Surrogate-model predictions

According to surrogate HSE06 hybrid DFT, the H-Be pair (H_{i}–Be_{i}) in monoclinic ZrO2 (remark: shallow levels aren't counted) has a (-/+) charge transition level above the VBM of 4.71 eV.
At the estimated HSE06 hybrid DFT level, the Na-B pair (Na_{Zn}–B_{In}) in monoclinic InGaZnO4 (P2/m, #10) (an ordered alloy) (remark: shallow levels aren't counted) shows a (0/+) charge transition level above the VBM of 0.4 eV.
At the ML-estimated HSE06 hybrid DFT level, the vacancy-Fe pair (V_{Hf}–Fe_{Hf}) in monoclinic HfO2 (remark: shallow levels aren't counted) shows a (5-/4-) charge transition level above the VBM of 2.45 eV.
At the estimated HSE06 hybrid DFT level, vanadium in an interstitial position paired with a substitutional Al atom in diamond cubic Si (remark: shallow levels aren't counted) shows a (+/2+) charge transition level above the VBM of 0.02 eV.
At the ML-predicted HSE06 hybrid DFT level, the N-C pair (N_{i}–C_{N}) in wurtzite AlN (P63mc, #186) (remark: shallow levels aren't counted) shows a (2+/3+) charge transition level above the VBM of 0.46 eV.
According to ML-HSE06 hybrid DFT, the W-F pair (W_{Hf}–F_{O}) in zircon-type HfSiO4 (remark: shallow levels aren't counted) has a (5-/4-) charge transition level above the VBM of 7.1 eV.
According to surrogate HSE06 hybrid DFT, Cd on Hf's site next to Y on Hf's site in HfZrO4 (Pc) (an ordered alloy) (remark: shallow levels aren't counted) has a (3-/-) charge transition level above the VBM of 1.37 eV.
At the ML-estimated HSE06 hybrid DFT level, a vacancy of Si next to interstitial Ni in 3C-SiC (F-43m) (remark: shallow levels aren't counted) shows a (0/+) charge transition level above the VBM of 0.58 eV.